Estimated by a model fitted to DFT

hexagonal V₂AlC (0001)/cubic KI (110) by surrogate r2SCAN+rVV10 (remark: this method failed a lab check: work of separation) → interfacial work of separation 0.78 J/m²
cubic Ti₃AlN (110)/tetragonal VNi₃ (001) by surrogate r2SCAN+rVV10 → interfacial work of separation 4.55 J/m²